Machine-learning estimates, not calculations

C15 LuIr2(111) on monoclinic Nb6C5(11-1) by ML-r²SCAN+rVV10 → work of separation 4 J/m²
Pm-3n Nb3Ge(110) on Fd-3m Bi2Ru2O7(110) by ML-r²SCAN+rVV10 → work of separation 5.2 J/m²
tetragonal tungsten disilicide (101) on cubic AuZn(110) by ML-r²SCAN+rVV10 → work of separation 2.5 J/m²
silver(111)/W-terminated ditungsten boride (001) by ML-r²SCAN+rVV10 (remark: this method has passed no lab check, and failed one on pairs that react) → work of separation 3.3 J/m²
tetragonal tungsten disilicide (110) on cubic TaIr3(100) by ML-r²SCAN+rVV10 → work of separation 5.5 J/m²
cubic niobium-germanium(110) on trigonal germanium dioxide (10-11) by ML-r²SCAN+rVV10 (remark: this method failed a lab check: work of separation) → work of separation 3.2 J/m²
rhombohedral RbLaS2(0001) on hexagonal molybdenum disulfide (0001) by ML-r²SCAN+rVV10 → work of separation 0.2 J/m²
hexagonal palladium silicide (10-10) on β-PbF2(111) by ML-r²SCAN+rVV10 (remark: this method failed a lab check: work of separation) → work of separation 0.8 J/m²
I4/mcm Mo5Si3(110) on I4/mcm Mo5Ge3(110) by ML-r²SCAN+rVV10 → work of separation 5.4 J/m²
L12 trinickel silicide (110) on cubic iron(100) by ML-r²SCAN+rVV10 → work of separation 4.5 J/m²
bcc sodium(110) on tetragonal yttrium phosphate (110) by ML-r²SCAN+rVV10 (remark: this method failed a lab check: work of separation) → work of separation 0.6 J/m²
cubic rubidium selenide (111) on tetragonal tristrontium silicate (110) by ML-r²SCAN+rVV10 → work of separation 0.8 J/m²
bcc niobium(100) on orthorhombic arsenic pentoxide (100) by ML-r²SCAN+rVV10 (remark: this method failed a lab check: work of separation) → work of separation 4 J/m²
calcium(111)/diniobium carbide (01−11) by ML-r²SCAN+rVV10 (remark: this method has passed no lab check, and failed one on pairs that react) → work of separation 2.1 J/m²
bcc niobium(110) on hexagonal titanium(10-11) by ML-r²SCAN+rVV10 → work of separation 4.2 J/m²
hexagonal chromium aluminum carbide (0001) on orthorhombic SrSn(001) by ML-r²SCAN+rVV10 → work of separation 2.2 J/m²
P-31c Ti3O(0001) on Fm-3m Ni(111) by ML-r²SCAN+rVV10 → work of separation 5.6 J/m²
hexagonal manganese arsenide (10-10) on bcc niobium(110) by ML-r²SCAN+rVV10 → work of separation 2.9 J/m²
tetragonal Hf3Si2(110) on monoclinic Ta6S(001) by ML-r²SCAN+rVV10 → work of separation 4.5 J/m²
cubic tantalum carbide (100) on wurtz-stannite copper zinc silicon sulfide (110) by ML-r²SCAN+rVV10 (remark: this method failed a lab check: work of separation) → work of separation 0.8 J/m²
B2 TiRe(111) on hexagonal aluminum diboride (10-11) by ML-r²SCAN+rVV10 → work of separation 4.4 J/m²
bcc lithium(100) on hexagonal nickel arsenide (10-11) by ML-r²SCAN+rVV10 → work of separation 2.2 J/m²
cadmium(0001)/lead tungstate (101) by ML-r²SCAN+rVV10 (remark: this method failed a lab check: a work of adhesion's change between two substrates) → work of separation 0.4 J/m²
antiperovskite Ti3AlN(110) on tetragonal HfSiS(001) by ML-r²SCAN+rVV10 → work of separation 2.3 J/m²